CdFeInO4 [Imma] by ML-HSE06, on the structure from r2SCAN+U -> high-frequency dielectric constant 4.32
ZnBeSrAs₂ [Cmc2₁, #36] by ML-r2SCAN and r2SCAN+rVV10 -> high-frequency dielectric constant 9.9
Ca₅MgSi₃Bi₆O₂₁ [C2/c, #15] by ML-r2SCAN and HSE06 -> high-frequency dielectric constant 4.01
ordered MgSe₀.₅S₀.₅ [I4̄2d, #122] by ML-DFT-r2SCAN -> optical dielectric constant calculated with r2SCAN 4.02
K₃SbSe₃S [R3c, #161] by ML-DFT-HSE06 -> high-frequency dielectric constant 4.06
CaScO₄B [Pnma, #62] by ML-DFT-HSE06 -> high-frequency dielectric constant 3.16
AgDySe₂ [I4₁md, #109] by ML-r2SCANh -> high-frequency dielectric constant 7.39
BaMn₂P₄O₁₄ [P1̄, #2] by ML-r2SCAN+U and HSE06 -> high-frequency dielectric constant 2.92
ScV2Sn2RhO12 [Cc] by ML-r2SCAN+U and HSE06 -> high-frequency dielectric constant 5.39
HgZn3(CO3)4 [R32] by ML-DFT-r2SCAN -> optical dielectric constant calculated with r2SCAN 3.43
Cu3Sc2AlO6 [P-3m1] by ML-DFT-r2SCAN -> high-frequency dielectric constant 5.45
Ba10Pu15Hf2Ge3O50 [Pmm2] by ML-DFT-r2SCAN -> optical dielectric constant calculated with r2SCAN 4.77
ordered AgGa₀.₅Al₀.₅O₂ [C2/m, #12] by ML-DFT-r2SCAN -> optical dielectric constant calculated with r2SCAN 5.40
RuTl₂BaF₈ [Pmmn, #59] by ML-DFT-HSE06 -> high-frequency dielectric constant 2.82
Al2TeO6 [P42/mnm] by ML-r2SCAN+U -> high-frequency dielectric constant 3.57
Cs₂Er₂SeO₁₂As₂ [P2₁2₁2₁, #19] by ML-PBE0 -> high-frequency dielectric constant 2.63
Be₂Mg₅Ba₁₈F₅₀ [Fmmm, #69] by ML-HSE06, on the structure from r2SCAN -> ε∞ (HSE06) 2.22
Te10As6P4O45 [Cc] by ML-DFT-r2SCAN -> optical dielectric constant calculated with r2SCAN 3.89
RaSr2Y6O12 [P-6] by ML-DFT-r2SCAN -> high-frequency dielectric constant 3.94
BiMg₃Sb [P3m1, #156] by ML-DFT-r2SCAN -> high-frequency dielectric constant 13.1
defect stannite Ga₂ZnS₄ by ML-DFT-HSE06 -> high-frequency dielectric constant 5.30
GaRa₄Rb₂OF₁₁ [P4₂/nmc, #137] by ML-DFT-r2SCAN -> optical dielectric constant calculated with r2SCAN 2.35
As2Te3 [P21/c] by ML-DFT-r2SCAN -> optical dielectric constant calculated with r2SCAN 13.9
BeZnS₂ [I4̄2d, #122] by ML-DFT-r2SCAN -> high-frequency dielectric constant 5.23
Cs2GaVF6 [C2/m] by ML-DFT-HSE06 -> high-frequency dielectric constant 2.45
ordered W₀.₅Mo₀.₅O₃ [P1̄, #2] by ML-r2SCAN+U -> high-frequency dielectric constant 5.68
Na8HfSb4 [Fd-3m] by ML-r2SCAN and r2SCAN+rVV10 -> high-frequency dielectric constant 6.10
RbSbTeO [C2/m, #12] by ML-DFT-HSE06 -> high-frequency dielectric constant 6.09
GdLuGaVO6 [P21] by ML-DFT-HSE06 -> high-frequency dielectric constant 4.42
Bi₂BaSi₃O₁₀ [P2₁/m, #11] by ML-DFT-HSE06 -> high-frequency dielectric constant 3.33
AsSiB₅ [Cm, #8] by ML-DFT-r2SCAN -> optical dielectric constant calculated with r2SCAN 8.6
TiTaP₃O₁₂ [R3̄, #148] by ML-HSE06, on the structure from r2SCAN+U -> high-frequency dielectric constant 3.16